## amorphous SiO2–HfO2 dielectric stack incorporating a layer of Tb–Sc–O with cation fractions of 75% Tb and 25% Sc
ML-DFT (r2SCAN) results
remark: a learned potential made the glass; this method failed a lab check; the HfO2 is largely crystalline
Vth shift: -0.36 V

## Na2Cu2NiF6 (space group #12)
ML-r2SCAN+U results
electron effective mass: 0.7 m_0

## Ta11Ga4 (space group #10)
ML-DFT (r2SCAN) results
predicted band-gap energy: 0.0 eV

## ScHf4N5 (space group #166), V(N) (q = 0), nitrogen-rich environment
ML-DFT (r2SCAN) results
E_f: 3.6 eV